- glassy ZrIrSi (atomic ratio Zr:Ir:Si = 62:28:10): ML-r2SCAN (remark: a learned potential made the glass) energy of formation from the elements -0.64 eV/atom
- BaLa₅Al₃ in Amm2: ML-r2SCAN formation energy from the elements -0.25 eV/atom
- Ag4Ta3NbO12 in R3, Ag migration by the interstitial mechanism, charge: 1, path: the easiest: ML-HSE06 on a learned potential's paths activation energy for migration 0.38 eV
- K8Sb2Te in P212121: ML-HSE06 estimated electronic band gap 1.32 eV
- YGa2 on β-Ga2O3(001): ML-r2SCAN γ_int -0.70 J/m2
- Rb₂MgTaS₄ in Fddd: ML-r2SCAN and r2SCAN+rVV10 clamped-ion dielectric permittivity ε(∞) 3.81
- amorphous SiO₂/HfO₂ interface modified by an oxide layer of 75 at.% P and 25 at.% Na on a cation basis: ML-r2SCAN (remark: a learned potential made the glass; this method failed a lab check; the HfO2 is largely crystalline) threshold voltage shift ΔVth -0.829 V
- AsSbTeSe glass (atomic ratio As:Sb:Te:Se = 12:15:40:33): ML-r2SCAN+rVV10 (remark: a learned potential made the glass) volumetric mass density 5.32 g/cm3
- Tm3Al5O12 in Ia-3d: ML-r2SCAN (remark: 4f levels left out) estimated electronic band gap 5.44 eV
- Hf₃W₂(107) surface in I4/mmm: ML-r2SCAN vacuum work function 4.01 eV
- La₂Sn(101) surface in I4/mcm: ML-r2SCAN vacuum work function 2.75 eV
- NaAg₂PSe₄ in P3̄, at 300 K: ML-r2SCAN+rVV10 lattice contribution to thermal conductivity in the isotopically pure limit 0.300 W m⁻¹ K⁻¹